Estimates, from a fitted model

# ML-estimated linear thermal expansion coefficient [ppm/K]
Ti0.05Hf0.95 (P63/mmc) 6.3
GaO₂ 6.8
O₃.₄₉Y₀.₀₀₉Fe₀.₀₀₁Se₂ 24.2
TiC0.69N0.31 8.5
MoGa₂ (I4/mmm) 11.5
fluorine 44.1
NaMgAsO₄ 13.9
Co1.656Fe0.144Rh (P63/mmc) 11.7